Neither calculated nor measured, every value below is a machine-learned model's estimate of what the named method would find. Some random noise has been added.

According to ML-HSE06, the pairing energy (isolated neutral defects minus neutral pair, positive if bound) for the Ga-on-Zr substitution and the Au_Hf substitutional defect side by side in Hf0.5Zr0.5O2 in hafnia's polar orthorhombic form, with Hf and Zr in alternate (001) planes equals 0.48 eV.
ML-HSE06 puts the defect-pair binding energy for the first-neighbour pair formed by an interstitial H atom and an extra Al atom between lattice sites in BAs (F-43m) (remark: all defects neutral) at 1.45 eV.
Based on ML-HSE06, the defect-pair binding energy (all species neutral, positive for attraction) for the Cr_i defect and an interstitial Cu atom side by side in anatase TiO2 is estimated at about 0.1 eV.
Modelling the Ti interstitial directly beside the As-on-Hf substitution in polar orthorhombic HfO2 (remark: all defects neutral) with ML-HSE06, one finds that the binding energy is 3.91 eV.
Evaluating the pair stabilization energy (energy saved by combining two neutral defects into a neutral complex) for the first-neighbour pair formed by a single N interstitial and Y on the La sublattice in LaAlO3 with ML-HSE06 gives about 0.92 eV.
For a system consisting of a pair of adjacent defects in SrTiO3 comprising La at a site normally held by Sr and a single Pt atom replacing Ti, the ML-HSE06 binding energy (neutral pair relative to its separate neutral parts, positive if bound) is 2.5 eV.
Based on ML-HSE06, the neutral-pair binding energy for the product of a single Mn interstitial falling into a vacancy on the O sublattice in polar orthorhombic HfO2 is estimated at about 1.1 eV.
The ML-HSE06 prediction for the pair dissociation energy (energy needed to split the neutral pair into isolated neutral defects) of N at a site normally held by O in the first coordination shell of a single B interstitial in zircon, ZrSiO4 is 5.4 eV.
Q: What is the ML-HSE06 binding energy (neutral pair relative to its separate neutral parts, positive if bound) for α-Al2O3 containing Si on the Al sublattice and a single Mo interstitial as nearest neighbours? A: about 1.1 eV.
Checked the ML-HSE06 pair stabilization energy (energy saved by combining two neutral defects into a neutral complex) for the Sn_Ga substitutional defect as a nearest neighbour of a vacancy on the Sb sublattice in GaSb (F-43m) and got 1.71 eV.
Result for the first-neighbour pair formed by Hf occupying one Mo site and Ni at a site normally held by Mo in monolayer MoS2, ML-HSE06 level, binding energy (energy released when two neutral defects form a neutral pair): 1.2 eV.
For the first-neighbour pair formed by the Zn interstitial and O at a site normally held by F in CaF2 (Fm-3m), we find the ML-HSE06 binding energy (separated minus paired, all defects neutral) to be 6.45 eV.
This section concerns Al2O3 (R-3c) with S on the O sublattice sitting right next to substitutional C on the Al site, whose pairing energy (isolated neutral defects minus neutral pair, positive if bound) in ML-HSE06 is 0.0 eV.
Modelling the nearest-neighbour pair of Se on the N sublattice and the N interstitial in cubic BN with ML-HSE06, one finds that the pair binding energy (neutral charge states, negative if unbound) is 2.7 eV.
Modelling MoS2 (P63/mmc) with La on the Mo sublattice sitting right next to the Zr_i defect with ML-HSE06, one finds that the defect binding energy (pair and separate parts all uncharged, positive means bound) is 2.3 eV.
The table lists the ML-HSE06 binding energy (separated minus paired, all defects neutral) for the Pd_Ga substitutional defect as a nearest neighbour of interstitial W in zinc-blende GaAs as 1.31 eV.
The binding energy (neutral pair relative to its separate neutral parts, positive if bound) that ML-HSE06 assigns to Al substituting for B immediately neighbouring Na substituting for B in BAs (F-43m) is 0.4 eV.
The ML-HSE06 functional places the pair binding energy (energy of the isolated neutral defects minus that of the neutral pair) for the P_N substitutional defect and one Re atom in place of a host Al atom side by side in AlN at 2.1 eV.
